Machine-learning estimates for possibly hypothetical materials:

Q: What does ML-r2SCAN give for AuKSe3U (space group #63)?
A: The r2SCAN-calculated ε_inf is 7.31.

Q: What does ML-r2SCAN+U and HSE06 give for BiLaO4Zn (space group #138)?
A: The electronic contribution to the dielectric constant is 4.92.

Task: estimate the ML-r2SCAN result for K6NiC8 (space group I4/mmm).
Answer: r2SCAN-calculated ε_inf 3.19

Task: estimate the ML-HSE06 result for Al2S2SrTe2 (space group #166).
Answer: electronic contribution to the dielectric constant 5.11